Neural-network predictions

## TiC on 3C-SiC(001)
ML-r²SCAN with HSE06 band edges results
remark: this method failed a lab check
electron Schottky barrier: 0.0 eV

## MoIr/3C-SiC(100)
ML-r²SCAN with HSE06 band edges results
remark: this method failed a lab check
electron Schottky barrier: 0.7 eV